Estimates from a network trained on simulations for known or invented materials.

ML-HSE06 run on orthorhombic perovskite YInO₃, Bi_O center (remark: further charges may be stable) finished: transition level above valence band (+1/0) = 3.0 eV